compound, theory, remark, result
interface of β-Al0.25Ga1.75O3 with β-Al0.75In0.5Ga0.75O3 on β-Al0.75In0.25GaO3(010), an ML model of a dielectric-dependent hybrid with spin–orbit coupling, this method failed a lab check, barrier height for holes going from β-Al0.25Ga1.75O3 to β-Al0.75In0.5Ga0.75O3 0.0 eV
interface of β-Al0.5Ga1.5O3 with β-Al1.25In0.5Ga0.25O3 on β-Al1.25Ga0.75O3(001), an ML model of a dielectric-dependent hybrid with spin–orbit coupling, this method failed a lab check, barrier height for holes going from β-Al0.5Ga1.5O3 to β-Al1.25In0.5Ga0.25O3 0.0 eV
interface of Ba0.5Ca0.5Zr0.75Hf0.25O3 with PbHf0.25Ge0.75O3 on Ca0.5Pb0.5SnO3(001), an ML model of a dielectric-dependent hybrid with spin–orbit coupling, this method failed a lab check, barrier height for holes going from Ba0.5Ca0.5Zr0.75Hf0.25O3 to PbHf0.25Ge0.75O3 -1.3 eV
interface of β-Al1.5Ga0.5O3 with β-Al0.75In0.25GaO3 on β-Al0.75Ga1.25O3(−201), an ML model of a dielectric-dependent hybrid with spin–orbit coupling, this method failed a lab check, barrier height for holes going from β-Al1.5Ga0.5O3 to β-Al0.75In0.25GaO3 -0.5 eV
PbSn0.5Ti0.5O3/Ca0.5Pb0.5ZrO3 on LaYO3(001), an ML model of a dielectric-dependent hybrid with spin–orbit coupling, this method failed a lab check, barrier height for holes going from PbSn0.5Ti0.5O3 to Ca0.5Pb0.5ZrO3 -0.1 eV
interface of β-Al1.5In0.25Ga0.25O3 with β-Al0.25In0.25Ga1.5O3 on β-Ga2O3(001), an ML model of a dielectric-dependent hybrid with spin–orbit coupling, this method failed a lab check, barrier height for holes going from β-Al1.5In0.25Ga0.25O3 to β-Al0.25In0.25Ga1.5O3 -0.3 eV
interface of β-Al1.25Ga0.75O3 with β-Al1.5Ga0.5O3 on β-Al1.25In0.5Ga0.25O3(−201), an ML model of a dielectric-dependent hybrid with spin–orbit coupling, this method failed a lab check, barrier height for holes going from β-Al1.25Ga0.75O3 to β-Al1.5Ga0.5O3 0.1 eV
interface of BaTiO3 with La0.5Bi0.5InO3 on LaAl0.25Sc0.75O3(001), an ML model of a dielectric-dependent hybrid with spin–orbit coupling, this method failed a lab check, barrier height for holes going from BaTiO3 to La0.5Bi0.5InO3 -0.5 eV
interface of β-Al0.75In0.5Ga0.75O3 with β-Al0.25Ga1.75O3 on β-Ga2O3(−201), an ML model of a dielectric-dependent hybrid with spin–orbit coupling, this method failed a lab check, barrier height for holes going from β-Al0.75In0.5Ga0.75O3 to β-Al0.25Ga1.75O3 0.3 eV
β-Al0.5In0.5GaO3/β-AlIn0.5Ga0.5O3 on β-Al0.5In0.5GaO3(010), an ML model of a dielectric-dependent hybrid with spin–orbit coupling, this method failed a lab check, barrier height for holes going from β-Al0.5In0.5GaO3 to β-AlIn0.5Ga0.5O3 0.2 eV
interface of La0.5Y0.5Al0.5Ga0.5O3 with LaAl0.75Sc0.25O3 on PbHf0.75Sn0.25O3(001), an ML model of a dielectric-dependent hybrid with spin–orbit coupling, this method failed a lab check, barrier height for holes going from La0.5Y0.5Al0.5Ga0.5O3 to LaAl0.75Sc0.25O3 -0.1 eV
interface of CaSnO3 with BaSnO3 on SrTiO3(001), an ML model of a dielectric-dependent hybrid with spin–orbit coupling, this method failed a lab check, barrier height for holes going from CaSnO3 to BaSnO3 -0.2 eV